Output of a DFT surrogate (not first-principles results)

tetragonal Mn<sub>2</sub>MgSnTe<sub>4</sub> (space group I-42m)
functional: ML-HSE06 with spin-orbit coupling where it matters, averaged at 300 K, over all directions
average hole effective mass (HSE06): 0.67 m₀

hexagonal Li<sub>8</sub>CoO<sub>6</sub> (space group P6<sub>3</sub>cm)
functional: ML-r2SCAN+U
effective mass (holes): 8.4 m₀

triclinic ordered Rb<sub>2</sub>Be<sub>2</sub>Te<sub>0.5</sub>Se<sub>5.5</sub>Mo (space group P1)
functional: ML-r2SCAN+rVV10
effective mass (holes): 1.95 m₀

Si8H16Br2O3 (space group Pmmm)
functional: ML-r2SCAN+rVV10
effective mass (holes): 2.40 m₀

monoclinic Li<sub>2</sub>MgTeO<sub>6</sub> (space group P2<sub>1</sub>/c)
functional: ML-r2SCAN meta-GGA
effective mass (holes): 4.9 m₀

monoclinic K<sub>3</sub>YAs<sub>2</sub>O<sub>8</sub> (space group P2<sub>1</sub>/m)
functional: ML-r2SCAN meta-GGA
effective mass (holes): 9.1 m₀

C22H28K2O14 (space group P-1)
functional: ML-r2SCAN+rVV10
effective mass (holes): 13.6 m₀

triclinic Li3RbK9Sb9O29 (space group No. 2)
functional: ML-r2SCAN meta-GGA
effective mass (holes): 15.9 m₀

YSe2 (space group P-1)
functional: ML-r2SCAN+rVV10
effective mass (holes): 0.78 m₀

Ba3SrSb2O9 (space group P-1)
functional: ML-r2SCAN meta-GGA
effective mass (holes): 7.4 m₀

monoclinic CaTi<sub>2</sub>VO<sub>7</sub> (space group C2)
functional: ML-r2SCAN+U
effective mass (holes): 9.7 m₀

orthorhombic Sr<sub>2</sub>LaTaN<sub>4</sub> (space group Pmn2<sub>1</sub>)
functional: ML-r2SCAN meta-GGA
effective mass (holes): 1.81 m₀

Cs2LiAlP2 (space group Ibam)
functional: ML-r2SCAN+rVV10
effective mass (holes): 1.21 m₀

tetragonal Ta<sub>4</sub>Co<sub>5</sub>As<sub>5</sub> (space group I-4)
functional: ML-r2SCAN meta-GGA
effective mass (holes): 4.7 m₀

monoclinic KTl<sub>7</sub>U<sub>2</sub>O<sub>10</sub> (space group Pm)
functional: ML-r2SCAN meta-GGA
effective mass (holes): 1.43 m₀

orthorhombic Ce<sub>2</sub>ZrS<sub>5</sub> (space group Pnma)
functional: ML-r2SCAN meta-GGA
effective mass (holes): 14.5 m₀

pyrochlore Ca<sub>2</sub>Ta<sub>2</sub>O<sub>7</sub>
functional: ML-r2SCAN meta-GGA
effective mass (holes): 1.65 m₀

Se7H4CuN4S3 (space group P-1)
functional: ML-r2SCAN+rVV10
effective mass (holes): 4.4 m₀

cubic Ba<sub>2</sub>NiTeO<sub>6</sub> (space group Fm-3m)
functional: ML-r2SCAN+U
effective mass (holes): 2.25 m₀

monoclinic BaSrMnCu<sub>2</sub>S<sub>2</sub>O<sub>2</sub> (space group P2<sub>1</sub>/m)
functional: ML-r2SCAN meta-GGA
effective mass (holes): 1.92 m₀

ScAl5C4O (space group R3m)
functional: ML-r2SCAN+rVV10, averaged at 300 K
average hole effective mass: 0.81 m₀

orthorhombic HfMoC<sub>4</sub>O<sub>10</sub> (space group I222)
functional: ML-r2SCAN+rVV10
effective mass (holes): 7.7 m₀

orthorhombic LaBiO<sub>3</sub> (space group Pnma)
functional: ML-r2SCAN meta-GGA
effective mass (holes): 1.64 m₀

monoclinic ordered Ba<sub>0.75</sub>Ca<sub>0.25</sub>NiO<sub>3</sub> (space group Pm)
functional: ML-r2SCAN+U
effective mass (holes): 4.8 m₀